Estimates from a network trained on simulations (not simulated directly).

ML-r2SCAN shifted to the HSE06 gap gives Ge1 S4 Sr3 (space group Pmm2, no. 25) a Δn(λ → ∞) of 0.26.
ML-r2SCAN+U shifted to the HSE06 gap gives Co1 O6 Se1 Zn2 (space group P-1, no. 2) a Δn(λ → ∞) of 0.04.
ML-r2SCAN shifted to the HSE06 gap predicts that Cu2 Ga1 S4 V1 (space group P-1, no. 2) has a Δn(λ → ∞) of 0.4.
ML-r2SCAN+rVV10 shifted to the HSE06 gap gives K2 Pa1 S6 Se2 (space group C2/m, no. 12) a Δn(λ → ∞) of 0.7.